ML-r²SCAN gives Cr3RhIn in Pm-3m an optical absorption per unit volume of a small spherical particle in water between 700 and 1350 nm of 5.00 μm²/μm³.
ML-r²SCAN gives Zr2Cu3 in P4/nmm a cell volume per atom of 16.1 Å³/atom.